Surrogate-model predictions

According to surrogate HSE06 hybrid DFT, the Mn_{Ga}-La_{Ga} associate in Ga1 P1 has a complex binding energy (energy cost of separating the pair) for La_{Ga}^{0} + Mn_{Ga}^{-} -> (La_{Ga}–Mn_{Ga})^{-} of 0.11 eV.

At the estimated HSE06 hybrid DFT level, Al on Ga's site next to interstitial vanadium (V, which isn't a vacancy) in β-Ga2O3 [C2/m] shows a complex binding energy (energy cost of separating the pair) for neutral defects of 0.02 eV.

At the ML-estimated HSE06 hybrid DFT level, the Br_{N}-Ba_{Ga} associate in Ga1 N1 shows a complex binding energy (energy cost of separating the pair) for Ba_{Ga}^{-} + Br_{N}^{2+} -> (Ba_{Ga}–Br_{N})^{+} of 1.31 eV.

According to estimated HSE06 hybrid DFT, Ga on Al's site next to Lu on Al's site in α-Al2O3 [R-3c] has a complex binding energy (energy cost of separating the pair) for Ga_{Al}^{0} + Lu_{Al}^{0} -> (Ga_{Al}–Lu_{Al})^{0} of 0.03 eV.

According to surrogate HSE06 hybrid DFT, the S_{C}-Ga_{C} associate in 4H-SiC (remark: shallow levels aren't counted) has a transition level ε(+/0) measured from the VBM of 2.96 eV.

At the ML-estimated HSE06 hybrid DFT level, Hf on Ga's site next to interstitial Mn in zinc-blende GaAs [F-43m] shows a complex binding energy (energy cost of separating the pair) for E_F at the CBM of 0.29 eV.

At the ML-HSE06 hybrid DFT level, the Ti_{Hf}-Nb_{Hf} associate in baddeleyite-type HfO2 (remark: shallow levels aren't counted) shows a transition level ε(−/2−) measured from the VBM of 4.77 eV.

According to surrogate HSE06 hybrid DFT, Si on N's site next to interstitial Cr in beta-Si3N4 [P63/m] has a complex binding energy (energy cost of separating the pair) for neutral defects of 2.88 eV.

At the ML-predicted HSE06 hybrid DFT level, C on O's site next to K on Si's site in α-quartz SiO2 [P3221] (remark: shallow levels aren't counted) shows a transition level ε(−/2−) measured from the VBM of 5.09 eV.

At the ML-r2SCAN meta-GGA level, the silicon–vacancy pair moving on the zirconium sublattice in O2 Zr1 [P42/nmc] (tetragonal, 4- charge state) shows a migration barrier of 2.72 eV.

At the estimated r2SCAN meta-GGA level, Ni_{i} migration in ordered Si0.5Ge0.5 [F-43m] (ordered zinc-blende, neutral charge state) shows a migration barrier of 0.5 eV.

At the ML-estimated HSE06 hybrid DFT level, the Se_{As}-Mn_{Al} associate in Al1 As1 shows a complex binding energy (energy cost of separating the pair) for Mn_{Al}^{-} + Se_{As}^{+} -> (Mn_{Al}–Se_{As})^{0} of 0.75 eV.

At the surrogate r2SCAN meta-GGA level, Ti_{i} migration in Si (2+ charge state) shows a migration barrier of 1.48 eV.

At the ML-estimated r2SCAN meta-GGA level, Sn_{i} migration in In2 O3 [Ia-3] (bixbyite, 2+ charge state) shows a migration barrier of 1.42 eV.

At the estimated HSE06 hybrid DFT level, Ca on La's site next to Si on La's site in hexagonal La2O3 [P-3m1] shows a complex binding energy (energy cost of separating the pair) for Ca_{La}^{0} + Si_{La}^{+} -> (Ca_{La}–Si_{La})^{+} of 0.43 eV.

At the ML-predicted r2SCAN meta-GGA level, the platinum–vacancy pair moving on the titanium sublattice in C1 Ti1 [Fm-3m] (rock-salt) shows a migration barrier of 5.11 eV.

According to ML-HSE06 hybrid DFT, the F_{i}-Lu_{B} associate in hexagonal BN has a complex binding energy (energy cost of separating the pair) for neutral defects of 2.51 eV.

At the ML-estimated HSE06 hybrid DFT level, the Sb_{Zn}-Ag_{Zn} associate in zinc-blende ZnS (remark: shallow levels aren't counted) shows a transition level ε(0/−) measured from the VBM of 2.84 eV.

At the ML-estimated HSE06 hybrid DFT level, the Ca_{In}-C_{In} associate in In1 P1 shows a complex binding energy (energy cost of separating the pair) for neutral defects of 2.02 eV.

At the ML-estimated HSE06 hybrid DFT level, the Sb_{W}-N_{S} associate in 2H-WS2 [P63/mmc] shows a complex binding energy (energy cost of separating the pair) for N_{S}^{0} + Sb_{W}^{-} -> (N_{S}–Sb_{W})^{-} of 0.13 eV.

At the estimated HSE06 hybrid DFT level, vanadium in an interstitial position paired with a sulfur vacancy in molybdenite (MoS2) [P63/mmc] shows a complex binding energy (energy cost of separating the pair) for V_{S}^{-} + vanadium_{i}^{2+} -> (V_{S}–vanadium_{i})^{+} of 2.12 eV.

According to estimated HSE06 hybrid DFT, the Se_{O}-Ge_{Zr} associate in ordered Hf0.5Zr0.5O2 [Pc] (ordered alloy) has a complex binding energy (energy cost of separating the pair) for neutral defects of 1.22 eV.

At the ML-predicted HSE06 hybrid DFT level, the Na_{i}-Sn_{C} associate in C [Fd-3m] (remark: shallow levels aren't counted) shows a transition level ε(+/−) measured from the VBM of 5.09 eV.

At the ML-HSE06 hybrid DFT level, the Ti_{Ge}-P_{Ge} associate in alpha-quartz GeO2 shows a complex binding energy (energy cost of separating the pair) for P_{Ge}^{-} + Ti_{Ge}^{0} -> (P_{Ge}–Ti_{Ge})^{-} of 0.81 eV.

According to ML-r2SCAN meta-GGA, Mn_{i} migration in N2 O1 Si2 [Cmc21] (orthorhombic, 3+ charge state) has a migration barrier of 0.63 eV.

According to estimated HSE06 hybrid DFT, the Zn_{Ti}-Se_{O} associate in rutile TiO2 [P42/mnm] has a complex binding energy (energy cost of separating the pair) for Se_{O}^{2+} + Zn_{Ti}^{2-} -> (Se_{O}–Zn_{Ti})^{0} of 0.72 eV.

According to estimated r2SCAN meta-GGA, Br_{i} migration in As1 B1 [F-43m] (zinc-blende, 3+ charge state) has a migration barrier of 2.27 eV.

At the ML-estimated HSE06 hybrid DFT level, Ca on Al's site next to Sn on Al's site in wurtzite AlN [P63mc] shows a complex binding energy (energy cost of separating the pair) for Ca_{Al}^{-} + Sn_{Al}^{+} -> (Ca_{Al}–Sn_{Al})^{0} of 0.53 eV.

According to ML-estimated HSE06 hybrid DFT, the Zn_{Ga}-Mg_{Ga} associate in CuAu-I ordered In0.5Ga0.5As [P-4m2] (ordered alloy) (remark: shallow levels aren't counted) has a transition level ε(−/2−) measured down from the CBM of 0.42 eV.

At the ML-predicted HSE06 hybrid DFT level, the Ga_{Be}-As_{Be} associate in bromellite (BeO) shows a complex binding energy (energy cost of separating the pair) for As_{Be}^{-} + Ga_{Be}^{+} -> (As_{Be}–Ga_{Be})^{0} of 1.06 eV.

At the ML-estimated HSE06 hybrid DFT level, the Zr_{Hf}-Y_{Hf} associate in zircon-type HfSiO4 shows a complex binding energy (energy cost of separating the pair) for Y_{Hf}^{-} + Zr_{Hf}^{-} -> (Y_{Hf}–Zr_{Hf})^{2-} of -0.3 eV.

At the ML-r2SCAN meta-GGA level, Fe migration by the vacancy mechanism in SnO2 [P42/mnm] (rutile, on Sn's site, paired with a vacancy of Sn, charge 0) shows a migration barrier of 3.4 eV.